All results below come from a machine-learned surrogate that estimates what the named method would give; none is a calculation or measurement. Some random noise has been added.

In the case of the Mo(110)/Ni2Si(100) (Co2Si structure) stack with Zr at 0.64 monolayer coverage between the layers (remark: this method has passed no lab check, and failed one on pairs that react), the work of separation (relaxed separated slabs minus the joined interface, per unit area, with the impurity on its preferred side) from estimated r2SCAN+rVV10 is 4.5 J/m².
Going by estimated r2SCAN, the work of separation (relaxed, with the impurity staying on whichever surface gives the lower energy) for a layer of Ir(111) on a substrate of Pt-ended PtCoO2(0001) (delafossite structure) with 12.5 atoms of S per square nanometre sandwiched between them (remark: not checked against measurements) should be 1.7 J/m2.
Within estimated r2SCAN, the impurity-modified work of separation for Ba(110) bonded to VC(110) (rock salt structure) with 1.67 ML of O in between (remark: not checked against measurements) comes to 2.1 J/m2.
The estimated r2SCAN relaxed work of separation for the Ag(111)/Ti-ended Ti5Si3(10-11) (Mn5Si3 structure) stack with B at an areal density of 7.4 nm^-2 between the layers (remark: not checked against measurements) is 1.2 J/m².
For a layer of Sr(001) on a substrate of BaO-ended BaZrO3(001) (cubic perovskite structure) with H at a coverage of 0.50 ML sandwiched between them (remark: not checked against measurements), estimated r2SCAN gives the interfacial work of separation as about 0.8 J/m².
The relaxed film-substrate work of separation that estimated r2SCAN+rVV10 assigns to the Tl(0001)-on-MoB2(01-12) (rhombohedral MoB2 structure) interface carrying a sheet density of 1.2e15 Zr atoms per cm² (remark: this method has passed no lab check, and failed one on pairs that react) is 2.4 J/m².
The estimated r2SCAN number for the interfacial work of separation of a layer of Bi(0001) on a substrate of Mo-ended SrMoO3(001) (cubic perovskite structure) with O at an areal density of 2.7 nm^-2 sandwiched between them (remark: not checked against measurements) is 0.37 J/m².
The entry for the Ru(0001)/B-ended ZrB2(0001) (aluminium diboride structure) junction incorporating an amount of O equivalent to 0.85 ML (remark: not checked against measurements) records the estimated r2SCAN relaxed adhesion energy (work per area to split the interface, minimized over which surface keeps the impurity) as 0.3 J/m2.
Q: What is the estimated r2SCAN relaxed interfacial work of separation for the K(110)/Ta-ended tungsten carbide-type TaN(0001) interface with 8.4 atoms/nm² of Cl (remark: not checked against measurements)? A: about 0.1 J/m2.
In this work, the separation energy per unit area (after relaxation, impurity kept on the side that minimizes the energy) for Ba(110) deposited over C at 1/2 monolayer coverage on rock salt-type TiN(110) (remark: this method has passed no lab check, and failed one on pairs that react) at the estimated r2SCAN+rVV10 level is 2.0 J/m2.
For Ir(111) on baddeleyite-type ZrO2(111) with 1.0e15 C atoms per square centimetre trapped beneath the film (remark: this method failed a lab check: a work of adhesion's change between two substrates), the estimated r2SCAN+rVV10 relaxed separation work (lower of the values for leaving the impurity on the film or on the substrate) is 1.33 J/m².
Applied to Ta2C(0001) (anti-CdI2 structure) covered first with 1.7 atoms of S per square nanometre and then with Ir(111) (remark: not checked against measurements), estimated r2SCAN gives the work of separation (relaxed, with the impurity staying on whichever surface gives the lower energy) as 4.22 J/m2.
For the Ni(001)/X2 oxyorthosilicate-type Y2SiO5(001) boundary decorated with F at 10.4 atoms per nm² (remark: not checked against measurements), estimated r2SCAN gives the relaxed work of adhesion as 0.9 J/m².
The estimated r2SCAN value of the work of adhesion (energy per area to part the interface into relaxed surfaces, leaving the impurity where the energy is lower) for a film of NiAl(110) on anti-CdI2-type Ta2C(01-12) with 10.3 atoms of B per square nanometre at the interface (remark: not checked against measurements) is about 3.3 J/m².
If estimated r2SCAN is used for the Cu(001)/ζ-Fe2N-type V2C(111) stack with an amount of Zr equivalent to 0.14 ML between the layers (remark: not checked against measurements), the resulting relaxed work of adhesion is 3.1 J/m2.
Using estimated r2SCAN+rVV10, we find that the work of adhesion (energy per area to part the interface into relaxed surfaces, leaving the impurity where the energy is lower) for a film of Sn(100) on tungsten carbide-type TaN(10-10) with Cr at a coverage of 1/2 ML at the interface (remark: this method has passed no lab check, and failed one on pairs that react) is 2.19 J/m2.
